A fitted model's guesses for real and hypothetical materials (not first-principles results)

## TiSi2 (010) (Fddd)/AlN (11-20) (P63mc)
ML-r²SCAN+rVV10 with HSE06 band edges results
remark: this method failed a lab check
n-type SBH: 2.4 eV